Rough figures, taken from calculations and perturbed at random.

We consider the As_Si-C_Si complex in alpha-quartz silicon(IV) oxide (P3₂21, No. 154), for which the approximate DFT-HSE06 metastable transition level ε(1+/0) measured from the VBM is 4.1 eV.
We consider F on O's site in wurtzite BeO (P63mc), for which the approximate DFT-HSE06 metastable acceptor ionization energy (0/1-) is 7.61 eV.
[approximate DFT-HSE06] The metastable transition level ε(2-/3-) measured from the VBM for Li on Be's site next to a vacancy of O in wurtzite BeO (P63mc) (remark: Li_Be–v_O(-3) is lower with its parts further apart) is about 8.8 eV.
The metastable acceptor ionization energy (0/1-) for Hᵢ in sinoite (disilicon dinitride oxide), according to approximate DFT-HSE06, is about 3.30 eV.
The metastable acceptor ionization energy (0/1-) for the Ti_In-V_In complex in bixbyite diindium trioxide, according to approximate DFT-r2SCAN, is about 0.93 eV.
The short answer is that the approximate PBE0 metastable transition level ε(4-/5-) measured from the VBM for the C_O-Ta_Hf complex in hafnium(IV) oxide (Pca2₁, No. 29) (remark: some electrons of C_O–Ta_Hf(-5) may be the host's own; C_O–Ta_Hf(-5) may not be converged) is about 6.02 eV.
